monoclinic Bi3Sc3Si4 [P2_1/m, No. 11]; ML-r2SCAN+rVV10; shear modulus: 30 GPa
PbTi0.75Zr0.25O3/NaSb0.5Ta0.5O3 heterojunction on a (001) GdScO3 substrate; an ML model of a dielectric-dependent hybrid + SOC (remark: this method failed a lab check); electron barrier from the first layer into the second: 0.9 eV
Ge dissolved in Pd at 500 K; ML-r2SCAN meta-GGA; free energy of segregation to grain boundaries: -0.6 eV
ZrMnZn17 [R3m]; ML-r2SCAN meta-GGA; estimated band gap: 0.0 eV
triclinic C13H11ClV2O2 [P-1, No. 2]; ML-r2SCAN+rVV10; estimated band gap: 2.1 eV
hexagonal FeV3Zr2 [P6_3/mmc, No. 194], (0001) surface plane; ML-r2SCAN meta-GGA; work function: 3.1 eV
monoclinic AuIn2Sb3 [Cc, No. 9]; ML-r2SCAN+rVV10; bulk modulus: 52 GPa
orthorhombic MnNbTaV [Imm2, No. 44]; ML-r2SCAN meta-GGA; plasma frequency: 4.9 eV
triclinic La2O6WZn [P-1, No. 2]; ML-HSE06 hybrid DFT; electronic permittivity: 4.9
triclinic H11I2NO4S13 [P-1, No. 2]; ML-r2SCAN+rVV10; energy of formation: -0.3 eV per atom
PtGe2/CdTe(110) interface; ML-r2SCAN meta-GGA; interface energy: 0.7 J/m²
a-SiO2–Al2O3–SrO (58.5 mol% SiO2, 22 mol% Al2O3, 19.5 mol% SrO); ML-r2SCAN meta-GGA (remark: a learned potential made the glass); formation energy: -3.1 eV/atom
a-B2O3–SiO2–BaO (56.2 mol% B2O3, 26.6 mol% SiO2, 17.2 mol% BaO); ML-r2SCAN with HSE06's shift (remark: a learned potential made the glass; this method failed a lab check); estimated Tauc gap: 7.1 eV
P63/mmc NbSe2(0001) on I-42m Cu2ZnSiTe4(001); ML-r2SCAN+rVV10 with HSE06 band edges (remark: this method failed a lab check); electron barrier: 0.8 eV
monoclinic Cd2SSe3 [P2_1, No. 4]; ML-r2SCAN+rVV10; mean lattice thermal conductivity with one isotope of each element at 300 K by the Boltzmann equation in r2SCAN: 1.5 W/(m K)
Ta56Si25Ni11B8 amorphous alloy; ML-r2SCAN meta-GGA (remark: a learned potential made the glass); density: 12.7 g/cm³
orthorhombic InN5Si3 [Pna2_1, No. 33], (110) surface plane; ML-r2SCAN meta-GGA; ionization potential: 5.3 eV
monoclinic CuIr2Mg7O24Ti6 [Cm, No. 8]; ML-r2SCAN meta-GGA; estimated band gap: 0.3 eV
hexagonal AlLa3S7Zn [P6_3, No. 173], Dy-for-Zn substitution; ML-HSE06 hybrid DFT (remark: further charges may be stable; 4f levels left out); transition level above valence band (0/-1): 2.8 eV
orthorhombic Ag2BBiCu2S5 [Pmn2_1, No. 31]; ML-r2SCAN meta-GGA; hole mass: 1.0 m_e
a-N59Ta26B15; ML-r2SCAN meta-GGA (remark: a learned potential made the glass); density: 8.1 g/cm³
CaCl2(F2O)2 homobilayer; ML-r2SCAN+rVV10 (remark: this method failed a lab check); work of separation: 0.28 J/m²
tetragonal FrO6Sb2 [P4_2/mnm, No. 136], (001) surface plane; ML-r2SCAN meta-GGA; surface energy: 0.5 J/m²
hexagonal AlBiS [P6_3/m, No. 176], T/K = 300; ML-r2SCAN+rVV10; isotopically pure lattice thermal conductivity: 3 W/(m K)
orthorhombic CaCr14Mn8Sn7Te48Zr2 [Cmmm, No. 65]; ML-r2SCAN+rVV10; plasma frequency: 1.2 eV
orthorhombic copper cadmium germanium sulfide [Pmn2_1, No. 31], (010) surface plane, from the bulk band edges; ML-r2SCAN meta-GGA; ionization potential: 5.2 eV
FeAgZn2 [Cmmm]; ML-r2SCAN meta-GGA; plasma frequency: 5.2 eV
crystalline AlTa/a-HfO2; ML-r2SCAN meta-GGA (remark: a learned potential made the glass); unrelaxed work of separation: 2.8 J/m²
Sr8Ti2V3CoRu2Pt2 [P2/m]; ML-r2SCAN meta-GGA; plasma frequency: 1.7 eV
Sc2Te4Zn spinel; ML-r2SCAN meta-GGA; electronic permittivity by r2SCAN: 10
orthorhombic Mg2Pd4Si3 [Cmce, No. 64], (100) surface plane; ML-r2SCAN meta-GGA; work function: 4.3 eV
film of cubic AgBr(100) on monoclinic Ga2O3(100); ML-r2SCAN+rVV10 (remark: this method failed a lab check); work of separation: 0.5 J/m²